Surrogate-model predictions

formula	theory	remark	work of separation [J/m²]
cubic Pd(111)/tetragonal Gd₂BiO₂(101) stack	surrogate r2SCAN+rVV10	-	2.32
hexagonal Na₃P(10-10)/hexagonal CdSe(0001)A stack	surrogate r2SCAN+rVV10	-	0.7
hexagonal Zn(0001)/hexagonal ScB₂(11-20) stack	surrogate r2SCAN+rVV10	-	2.74
cubic ScRh₃(111)/tetragonal PbTiO₃(100) stack	surrogate r2SCAN+rVV10	this method failed a lab check: work of separation	2
tetragonal ZrS(001)/tetragonal ThOS(001) stack	surrogate r2SCAN+rVV10	this method failed a lab check: work of separation	0.49
tetragonal AlInAs₂(001) [zincblende (100)]/hexagonal InN(11-20) stack	surrogate r2SCAN+rVV10	-	1.55
tetragonal ZrSiS(001)/cubic YNi₂(111) stack	surrogate r2SCAN+rVV10	-	2.19
orthorhombic LaGaO₃(001)/tetragonal Ga₂AsP(112) [zincblende (110)] stack	surrogate r2SCAN+rVV10	-	1.55
hexagonal Ti₃SiC₂(0001)/rhombohedral MoB₂(10-11) stack	surrogate r2SCAN+rVV10	-	5.41
cubic TmIn₃(100)/cubic ScPtSb(110) stack	surrogate r2SCAN+rVV10	this method failed a lab check: work of separation	1.92
hexagonal Ti₃Se₄(10-10)/orthorhombic BaBr₂(100) stack	surrogate r2SCAN+rVV10	this method failed a lab check: work of separation	0.64
Fm-3m ScS(100) on P-31c Ti3O(10-11)	surrogate r2SCAN+rVV10	-	1.76
hexagonal ZrB₂(11-20)/cubic Pt(111) stack	surrogate r2SCAN+rVV10	-	5.25
tetragonal BiOCl(001)/hexagonal WS₂(0001) stack	surrogate r2SCAN+rVV10	-	0.25
orthorhombic NiSi(011)/cubic SmRh(100) stack	surrogate r2SCAN+rVV10	-	4.14
hexagonal WN(0001)/tetragonal AgGaS₂(110) stack	surrogate r2SCAN+rVV10	this method failed a lab check: work of separation	2.91
Im-3m Na(100) on P63/mmc MoSe2(0001)	surrogate r2SCAN+rVV10	this method failed a lab check: work of separation	0.7
Pm-3m TiTc(110) on P-6m2 NbN(10-12)	surrogate r2SCAN+rVV10	-	4.37
cubic HoTl(110)/orthorhombic Au₂O₃(010) stack	surrogate r2SCAN+rVV10	this method failed a lab check: work of separation	4.88
tetragonal BaTiO₃(100)/rhombohedral RbNdS₂(10-11) stack	surrogate r2SCAN+rVV10	-	0.8
cubic ScAl₃(111)/orthorhombic Ag₃Sn(001) stack	surrogate r2SCAN+rVV10	-	1.87
tetragonal MoO₂(001)/trigonal La₂O₂Se(0001) stack	surrogate r2SCAN+rVV10	this method failed a lab check: work of separation	1.43
cubic YSe(100)/cubic LaMg₂(110) stack	surrogate r2SCAN+rVV10	-	1.08
Fm-3m Au(110) on P6/mmm MgB2(10-11)	surrogate r2SCAN+rVV10	-	2.35